Surrogate-model predictions

Task: estimate the ML-estimated r2SCAN+rVV10 result for the NdPt$_{2}$ (110)/Ga$_{2}$Se$_{3}$ (010) interface (remark: this method failed a lab check: work of separation).
Answer: interfacial work of separation 1.8 J/m²

Q: What does ML-estimated r2SCAN+rVV10 give for I4/mcm Zr2Si(101) on P-1 HfZrO4(110) [baddeleyite (110)] (remark: this method failed a lab check: work of separation)?
A: The interfacial work of separation is 2.1 J/m².

Task: estimate the ML-estimated r2SCAN+rVV10 result for the NbGa$_{3}$ (112)/PtS (112) interface (remark: this method failed a lab check: work of separation).
Answer: interfacial work of separation 2.1 J/m²

Q: What does ML-estimated r2SCAN+rVV10 give for the RuO$_{2}$ (100)/trigonal GeO$_{2}$ (10$\bar{1}$1) interface (remark: this method failed a lab check: work of separation)?
A: The interfacial work of separation is 1.6 J/m².

Task: estimate the ML-estimated r2SCAN+rVV10 result for the Ru (0001)/BiOI (001) interface (remark: this method failed a lab check: work of separation).
Answer: interfacial work of separation 0.8 J/m²

Task: estimate the ML-estimated r2SCAN+rVV10 result for the hexagonal NbN (10$\bar{1}$0)/CuAl$_{2}$ (101) interface.
Answer: interfacial work of separation 2.4 J/m²

Task: estimate the ML-estimated r2SCAN+rVV10 result for Pm-3m YZn(100) on Fm-3m Pt(100).
Answer: interfacial work of separation 5.2 J/m²

Task: estimate the ML-estimated r2SCAN+rVV10 result for Ni(001) on HfC(110) (rock salt structure) (remark: this method has passed no lab check, and failed one on pairs that react).
Answer: interfacial work of separation 4.7 J/m²

Q: What does ML-estimated r2SCAN+rVV10 give for the NbIr$_{3}$ (100)/BaHCl (101) interface (remark: this method failed a lab check: work of separation)?
A: The interfacial work of separation is 1.5 J/m².

Q: What does ML-estimated r2SCAN+rVV10 give for I4/m Ta4N5(100) on P4/mmm CuAu(101)?
A: The interfacial work of separation is 2.2 J/m².

Q: What does ML-estimated r2SCAN+rVV10 give for the YNiBi (100)/KCl (100) interface?
A: The interfacial work of separation is 0.6 J/m².

Q: What does ML-estimated r2SCAN+rVV10 give for the TaSi$_{2}$ (0001)/YN (100) interface (remark: this method failed a lab check: work of separation)?
A: The interfacial work of separation is 1.8 J/m².

Q: What does ML-estimated r2SCAN+rVV10 give for Fd-3m Pd13Te3(111) on F-43m BN(111)A (remark: this method failed a lab check: work of separation)?
A: The interfacial work of separation is 2.1 J/m².

Task: estimate the ML-estimated r2SCAN+rVV10 result for the ScS (100)/YCu$_{5}$ (10$\bar{1}$0) interface.
Answer: interfacial work of separation 1.5 J/m²

Task: estimate the ML-estimated r2SCAN+rVV10 result for Re (0001) on B-terminated TaB$_{2}$ (0001) (remark: this method has passed no lab check, and failed one on pairs that react).
Answer: interfacial work of separation 4.7 J/m²

Q: What does ML-estimated r2SCAN+rVV10 give for Fm-3m Au(110) on P-421c Pd4S(001)?
A: The interfacial work of separation is 2.7 J/m².

Q: What does ML-estimated r2SCAN+rVV10 give for the YP (100)/Nb$_{4}$O$_{5}$ (101) interface?
A: The interfacial work of separation is 2 J/m².

Q: What does ML-estimated r2SCAN+rVV10 give for the SnO$_{2}$ (100)/PbS (100) interface?
A: The interfacial work of separation is 0.4 J/m².

Task: estimate the ML-estimated r2SCAN+rVV10 result for Cs2PbCl6 (100) [Fm-3m] deposited on K2PtCl4 (001) [P4/mmm].
Answer: interfacial work of separation 0.5 J/m²

Q: What does ML-estimated r2SCAN+rVV10 give for the Pd$_{16}$S$_{7}$ (110)/CaBr$_{2}$ (010) interface (remark: this method failed a lab check: work of separation)?
A: The interfacial work of separation is 0.7 J/m².

Task: estimate the ML-estimated r2SCAN+rVV10 result for Fm-3m InTe(100) on Fm-3m PbF2(110) (remark: this method failed a lab check: work of separation).
Answer: interfacial work of separation 0.3 J/m²

Q: What does ML-estimated r2SCAN+rVV10 give for the Y$_{2}$C$_{3}$ (100)/Po (100) interface?
A: The interfacial work of separation is 1.8 J/m².

Q: What does ML-estimated r2SCAN+rVV10 give for the Cr$_{2}$AlC (0001)/ZnGeO$_{3}$ (0001) interface (remark: this method failed a lab check: work of separation)?
A: The interfacial work of separation is 2.4 J/m².

Q: What does ML-estimated r2SCAN+rVV10 give for R-3m PdCoO2(0001) on Imm2 Cu2GeTe3(121)?
A: The interfacial work of separation is 3 J/m².